Formula & Symmetry & Theory & Spin splitting of the conduction band [meV] \\
\hline
MoAl₂O₆ & C2/m, No. 12 & ML-r2SCAN + SOC & 0.0 \\
ScTaNbO2N3 & Cmc21 & ML-r2SCAN + SOC & 1.7 \\